Values estimated by a neural network for known or invented materials.

- P6/mmm LaZn5(10-10) on Fm-3m LaN(100): ML-r²SCAN+rVV10 with HSE06 band edges (remark: this method failed a lab check) Schottky barrier to the conduction band -0.41 eV
- Pcca BiGaO3 (010) with a Fm-3m iridium (111) overlayer: ML-r²SCAN+rVV10 with HSE06 band edges (remark: this method failed a lab check) Schottky barrier to the conduction band 1.88 eV
- P-6m2 gallium selenide (0001) with a Pm-3m BaMoO3 (111) overlayer: ML-r²SCAN+rVV10 with HSE06 band edges (remark: this method failed a lab check) Schottky barrier to the conduction band 0.54 eV
- Aea2 Si2CN4 (100) with a Fm-3m aluminum (100) overlayer: ML-r²SCAN+rVV10 with HSE06 band edges (remark: this method failed a lab check) Schottky barrier to the conduction band 2.84 eV
- Fm-3m potassium selenide (111) with an I4/mmm molybdenum disilicide (101) overlayer: ML-r²SCAN+rVV10 with HSE06 band edges (remark: this method failed a lab check) Schottky barrier to the conduction band 2.13 eV
- Pnma barium disilicate (100) with a Fm-3m aluminum (111) overlayer: ML-r²SCAN+rVV10 with HSE06 band edges (remark: this method failed a lab check) Schottky barrier to the conduction band 2.69 eV
- Pm-3m TmAu(111) on Pnma SrY2O4(100), fit 3: ML-r²SCAN+rVV10 with HSE06 band edges (remark: this method failed a lab check; 4f levels left out) Schottky barrier to the conduction band 0.92 eV
- Fd-3m LaMg2(111) on R-3m Sr3V2O8(0001): ML-r²SCAN+rVV10 with HSE06 band edges (remark: this method failed a lab check) Schottky barrier to the conduction band 0.44 eV
- Fm-3m calcium sulfide (100) with a Fm-3m cobalt (111) overlayer: ML-r²SCAN+rVV10 with HSE06 band edges (remark: this method failed a lab check) Schottky barrier to the conduction band 0.77 eV
- I4/m barium calcium tungstate (101) with a Pm-3m Ba3SnO (100) overlayer, lattice match 3: ML-r²SCAN+rVV10 with HSE06 band edges (remark: this method failed a lab check) Schottky barrier to the conduction band 0.54 eV
- P63/mmc molybdenum disulfide (0001) with a P4/mcc niobium tetratelluride (100) overlayer: ML-r²SCAN+rVV10 with HSE06 band edges (remark: this method failed a lab check) Schottky barrier to the conduction band 0.71 eV
- I-42d silica (100) with a P63/mcm Ta5N6 (10-10) overlayer: ML-r²SCAN+rVV10 with HSE06 band edges (remark: this method failed a lab check) Schottky barrier to the conduction band 2.93 eV
- Fd-3m magnesium indium sulfide (100) with a P63/mmc osmium (0001) overlayer: ML-r²SCAN+rVV10 with HSE06 band edges (remark: this method failed a lab check) Schottky barrier to the conduction band 0.36 eV
- Pm-3m Ca3PN (100) with a P4/mbm Mo3B2 (100) overlayer, lattice match 4: ML-r²SCAN+rVV10 with HSE06 band edges (remark: this method failed a lab check) Schottky barrier to the conduction band 0.94 eV
- Fm-3m cesium fluoride (100) with a P-3m1 discandium carbide (0001) overlayer: ML-r²SCAN+rVV10 with HSE06 band edges (remark: this method failed a lab check) Schottky barrier to the conduction band 0.52 eV
- Pm-3m HfIr3(110) on F-43m BP(110): ML-r²SCAN+rVV10 with HSE06 band edges (remark: this method failed a lab check) Schottky barrier to the conduction band 1.25 eV